Output of a DFT surrogate for materials that may not exist

| compound | space group | functional | remark | highest-frequency Γ mode without LO–TO splitting [cm⁻¹] |
|---|---|---|---|---|
| HfNbAlSi$_2$O$_{10}$ | #102 | ML-r²SCAN | without LO-TO splitting | 991 |
| Si$_3$GeIr$_3$ | #11 | ML-r²SCAN | without LO-TO splitting | 443 |
| Ca$_3$IrO$_6$ | #14 | ML-r²SCAN | without LO-TO splitting | 738 |
| Mg$_2$O$_2$F$_3$ | #9 | ML-r2SCAN+U | without LO-TO splitting | 1317 |
| Rb$_3$Gd$_3$Se$_2$SO$_{12}$ | #129 | ML-r²SCAN | without LO-TO splitting | 1013 |
| TmGaF$_6$ | #146 | ML-r²SCAN | without LO-TO splitting | 615 |
| Ac7PtI12 | P1 | ML-r2SCAN+rVV10 | without LO-TO splitting | 149 |
| half-Heusler NdPdBi | - | ML-r²SCAN | without LO-TO splitting | 132 |
| Cd$_2$MgAlSi$_2$As$_5$Se | #1 | ML-HSEsol | without LO-TO splitting | 424 |
| MgSb2F8 | C2/c | ML-r2SCAN+U | without LO-TO splitting | 596 |
| Ca$_{10}$As$_{10}$S$_{14}$O$_{21}$ | #22 | ML-r²SCAN | without LO-TO splitting | 818 |
| BiLaTeO$_6$ | #193 | ML-r²SCAN | without LO-TO splitting | 701 |